Machine-learning estimates, not calculations

surrogate DFT-HSE06 gives Fe on Al's site next to interstitial F in α-Al2O3 in R-3c a binding energy (positive if they attract) (Fe_Al(-1) + F_i(-1) → Fe_Al–F_i(-2)) of -0.02 eV.
estimated DFT-HSE06 gives a nearest-neighbor N<sub>i</sub>–Be<sub>Si</sub> pair in alpha-quartz silica in P3<sub>2</sub>21 a binding energy (positive if they attract) (Be_Si(-2) + N_i(0) → Be_Si–N_i(-2)) of 0.51 eV.
ML-predicted DFT-HSE06 gives a nearest-neighbor O<sub>i</sub>–Ni<sub>Hf</sub> pair in m-hafnium oxide a binding energy (positive if they attract) (Ni_Hf(0) + O_i(+2) → Ni_Hf–O_i(+2)) of 0.98 eV.
estimated DFT-HSE06 predicts that a nearest-neighbor Na<sub>La</sub>–Mg<sub>La</sub> pair in hexagonal lanthanum oxide in P-3m1 has a binding energy (positive if they attract) (Mg_La(-1) + Na_La(-2) → Mg_La–Na_La(-3)) of -0.06 eV.
estimated DFT-HSE06 gives a nearest-neighbor Be<sub>i</sub>–As<sub>C</sub> pair in carbon (C) in Fd-3m a binding energy (positive if they attract) (As_C(+1) + Be_i(+1) → As_C–Be_i(+2)) of -1.21 eV.
ML-predicted DFT-HSE06 gives a nearest-neighbor H<sub>i</sub>–Fe<sub>i</sub> pair in zincblende gallium arsenide a binding energy (positive if they attract) (Fe_i(+1) + H_i(-1) → Fe_i–H_i(0)) of 1.04 eV.
ML-estimated DFT-HSE06 predicts that a nearest-neighbor F<sub>i</sub>–La<sub>W</sub> pair in 2H-tungsten diselenide has a binding energy (positive if they attract) (Fermi level at mid-gap) of 0.3 eV.
surrogate DFT-HSE06 predicts that a nearest-neighbor C<sub>Zr</sub>–Ba<sub>Zr</sub> pair in baddeleyite (zirconia) has a binding energy (positive if they attract) (Ba_Zr(-2) + C_Zr(-2) → Ba_Zr–C_Zr(-4)) of 0.42 eV.
surrogate DFT-HSE06 gives a nearest-neighbor F<sub>i</sub>–Ti<sub>Hf</sub> pair in ordered Hf<sub>0.5</sub>Zr<sub>0.5</sub>O<sub>2</sub> in Pc (ordered arrangement of the alloy atoms) a binding energy (positive if they attract) (Fermi level at mid-gap) of 0.22 eV.
estimated DFT-HSE06 predicts that the complex formed by a vanadium interstitial defect and C-site Cl in 4H-silicon carbide has a binding energy (positive if they attract) (Cl_C(+1) + vanadium_i(+1) → Cl_C–vanadium_i(+2)) of 1.41 eV.
estimated DFT-HSE06 gives a nearest-neighbor C<sub>i</sub>–Si<sub>Ga</sub> pair in monoclinic gallium oxide a binding energy (positive if they attract) (between neutral defects) of 0.16 eV.
surrogate DFT-HSE06 gives a nearest-neighbor W<sub>In</sub>–As<sub>In</sub> pair in cubic indium oxide a binding energy (positive if they attract) (As_In(0) + W_In(+3) → As_In–W_In(+3)) of 0.66 eV.
surrogate DFT-HSE06 predicts that Lu on W's site next to Se on S's site in 2H-WS2 in P63/mmc has a binding energy (positive if they attract) (between neutral defects) of -0.13 eV.
ML-predicted DFT-HSE06 predicts that a nearest-neighbor Zn<sub>Sn</sub>–Mn<sub>Sn</sub> pair in rutile tin dioxide has a binding energy (positive if they attract) (Mn_Sn(+1) + Zn_Sn(0) → Mn_Sn–Zn_Sn(+1)) of 1.2 eV.
ML-predicted DFT-HSE06 predicts that a nearest-neighbor Li<sub>i</sub>–B<sub>i</sub> pair in h-boron nitride in P6<sub>3</sub>/mmc has a binding energy (positive if they attract) (Fermi level at the valence band's top) of -1.71 eV.
ML-predicted DFT-HSE06 gives a nearest-neighbor P<sub>Ge</sub>–Al<sub>Si</sub> pair in zincblende Si<sub>0.5</sub>Ge<sub>0.5</sub> (ordered arrangement of the alloy atoms) a binding energy (positive if they attract) (between neutral defects) of 1.83 eV.
surrogate DFT-HSE06 gives a nearest-neighbor Ni<sub>i</sub>–Al<sub>Si</sub> pair in zirconium silicate (ZrSiO<sub>4</sub>) in I4<sub>1</sub>/amd a binding energy (positive if they attract) (Al_Si(-1) + Ni_i(+1) → Al_Si–Ni_i(0)) of 0.69 eV.
ML-DFT-HSE06 predicts that a vacancy of N next to interstitial Mn in wurtzite AlN in P63mc has a binding energy (positive if they attract) (v_N(+1) + Mn_i(0) → v_N–Mn_i(+1)) of 1.55 eV.
ML-DFT-HSE06 predicts that Cd on Ga's site next to W on Zn's site in InGaZnO4 in P2/m (an ordered alloy) has a binding energy (positive if they attract) (Cd_Ga(-1) + W_Zn(+4) → Cd_Ga–W_Zn(+3)) of 1.3 eV.
estimated DFT-HSE06 predicts that a nearest-neighbor P<sub>Te</sub>–Br<sub>Te</sub> pair in zincblende cadmium telluride has a binding energy (positive if they attract) (Fermi level at mid-gap) of 0.38 eV.
ML-predicted DFT-HSE06 predicts that a nearest-neighbor N<sub>O</sub>–B<sub>Y</sub> pair in cubic yttrium oxide has a binding energy (positive if they attract) (Fermi level at mid-gap) of 0.66 eV.
ML-DFT-HSE06 gives a nearest-neighbor Ga<sub>O</sub>–Ga<sub>Ge</sub> pair in rutile germanium dioxide a binding energy (positive if they attract) (Ga_Ge(-1) + Ga_O(+1) → Ga_Ge–Ga_O(0)) of 0.81 eV.
ML-predicted DFT-HSE06 gives Ba on B's site next to Mn on B's site in cubic BAs in F-43m a binding energy (positive if they attract) (Ba_B(-1) + Mn_B(0) → Ba_B–Mn_B(-1)) of 0.14 eV.
surrogate DFT-HSE06 predicts that a nearest-neighbor In<sub>Zn</sub>–As<sub>Zn</sub> pair in zincblende zinc sulfide in F-43m has a binding energy (positive if they attract) (Fermi level at the valence band's top) of -0.24 eV.